Machine-learning estimates, not calculations

{"compound": "zinc-blende ZnSe", "system": "In-on-Zn substitution paired with Ca on the Zn sublattice at nearest-neighbour distance", "method": "surrogate HSE06", "binding energy of the +1 complex [eV]": 0.04}
{"compound": "monoclinic Ga2O3", "system": "Cd_Ga-K_i pair", "method": "estimated HSE06", "equilibrium binding energy at mid-gap [eV]": 0.63}
{"compound": "4H-SiC", "system": "Bi on the C site next to a F interstitial", "method": "ML-predicted HSE06", "binding energy (positive if they attract) (Bi_C(+2) + F_i(-1) → Bi_C–F_i(+1)) [eV]": 1.71}
{"compound": "wurtzite GaN", "system": "nearest-neighbor pair of interstitial Cu and B at a Ga site", "method": "surrogate HSE06", "energy gain upon B_Ga(0) + Cu_i(+1) → B_Ga–Cu_i(+1) [eV]": 0.83}